About these data: all values are estimated by a machine-learned model of the named method and are neither calculated nor measured. Some random noise has been added.

In the case of Li(110) on N-ended Ta2N(-12-11) (ε-Fe2N structure) with 0.17 ML of N where the two meet (remark: this method has passed no lab check, and failed one on pairs that react), the work of separation from ML-estimated r2SCAN+rVV10 is 2.5 J/m2.
Note that the ML-estimated r2SCAN+rVV10 relaxed work of adhesion for Na(110) deposited over 1.62 ML of C on N-ended TaN(11-21) (ε-TaN structure) (remark: this method has passed no lab check, and failed one on pairs that react) is 1.03 J/m².
The relaxed separation work (lower of the values for leaving the impurity on the film or on the substrate) for AgMg(110) deposited over H at a dose of 1.4e15 cm^-2 on IrO2(100) (rutile structure) (remark: not checked against measurements), according to ML-estimated r2SCAN, is 1.8 J/m².
ML-estimated r2SCAN puts the relaxed interfacial work of separation for the In(101)/ZrO2(001) (tetragonal zirconia structure) boundary decorated with C at 9.7 atoms per nm² (remark: not checked against measurements) at 0.1 J/m².
The short answer is that the ML-estimated r2SCAN+rVV10 film-substrate work of separation (including relaxation, with the impurity remaining on the surface where it is more stable) for the Ag(001)/ruthenium diboride-type RuB2(110) boundary decorated with 7.6e14 atoms/cm² of N (remark: this method has passed no lab check, and failed one on pairs that react) is about 1.95 J/m².
ML-estimated r2SCAN+rVV10 predicts the film-substrate work of separation (including relaxation, with the impurity remaining on the surface where it is more stable) for the Cr(110)/rock salt-type TiN(110) interface after the addition of N impurities at 1.2e15 cm⁻² (remark: this method has passed no lab check, and failed one on pairs that react) to be about 2.5 J/m2.
The entry for rock salt-type NaCl(001) coated with TiN(001), with S at 1/2 monolayer coverage at the boundary (remark: this method failed a lab check: a work of adhesion's change between two substrates) records the ML-estimated r2SCAN+rVV10 interfacial work of separation (both surfaces relaxed, impurity retained by the one that binds it more strongly) as 0.5 J/m2.
Within the ML-estimated r2SCAN approximation, the work of separation for Ru(0001) deposited over Si at 2.7 atoms per nm² on C-ended WC(0001) (tungsten carbide structure) (remark: not checked against measurements) takes the value 3.9 J/m².
In ML-estimated r2SCAN+rVV10, the interfacial work of separation associated with Sn(100) on TiSi2(001) (C54 structure) with C at 1/2 monolayer coverage trapped beneath the film (remark: this method has passed no lab check, and failed one on pairs that react) is about 1.4 J/m².
ML-estimated r2SCAN puts the separation energy per unit area (after relaxation, impurity kept on the side that minimizes the energy) for the Cd(0001)-on-CaO(110) (rock salt structure) interface carrying 12.4 atoms of O per square nanometre (remark: not checked against measurements) at 0.56 J/m².
